an ML model of the study of a defect (r²SCAN, against HSE06's band edges) predicts that the point defect Hᵢ in B2 C1 P2 Si1 (Cmc2₁) (remark: further charges may be stable) has a defect's formation energy in mid-gap, under the growth that favours it of 2.49 eV.
ML-r²SCAN+rVV10 gives Cs2TcI2Br4 (I4/mmm) an electron effective mass of 3.9 m_e.
ML-r²SCAN+U gives the (100) surface plane of Co1 F5 Sn1 (C2/c) (from the bulk band edges) an ionization potential of 6.69 eV.
ML-r²SCAN+rVV10 predicts that a Pm-3m NiAl(110)/I-42d CuAlS₂(110) junction (remark: this method failed a lab check) has a work of separation of 1.18 J/m².
ML-DFT-r2SCAN predicts that amorphous SiO2/HfO2 with an oxide layer of 75% La and 25% Ca (remark: a learned potential made the glass; this method failed a lab check; the HfO2 is largely crystalline) has a threshold shift of -0.736 V.
ML-r²SCAN+rVV10 gives Er7 In6 Pr1 Zn2 (P-1) a bulk modulus of 66 GPa.
ML-DFT-r2SCAN gives In3 V1 (Pm-3m) a formation energy of 0.07 eV/atom.
ML-r²SCAN+rVV10 predicts that Al1 In1 Nb1 Se5 (Pc) has a bulk modulus of 33.6 GPa.